ML estimates for known or invented materials (not calculations).

We ran ML-r²SCAN on a dilute Cu solute in Ru (P63/mmc) and found that its ΔH_sol (elemental solute reference) is 0.90 eV.
We ran ML-r2SCAN, quasi-harmonic to first order on Zn2MnSb (Fm-3m) and found that its r2SCAN-calculated average linear thermal expansivity at T = 300 K is 24.3 10⁻⁶/K.
We ran ML-HSE06 + SOC on Si₀.₀₆₂₅Ge₀.₈₇₅Sn₀.₀₆₂₅/Ge₀.₅₃₁₂₅Si₀.₄₆₈₇₅, pseudomorphic on AlAs₀.₂₅P₀.₇₅(110) (remark: this method failed a lab check) and found that its conduction-band offset (Si₀.₄₆₈₇₅Ge₀.₅₃₁₂₅ minus Si₀.₀₆₂₅Ge₀.₈₇₅Sn₀.₀₆₂₅) is 0.07 eV.
When Fm-3m PbS(100) on P-4m2 Ga2AsP(001) [zincblende (100)] is calculated with ML-r2SCAN+rVV10 with HSE06 band edges, the valence-band offset (PbS minus Ga₂AsP) is -0.15 eV.